Surrogate-model predictions

formula  space group  case  method  remark  ε(-4/-5) referenced to the valence band edge [eV]
HfO2  Pca21  Nb in place of one Hf atom next to a vacant Hf site  estimated HSE06  shallow levels aren't counted  5.29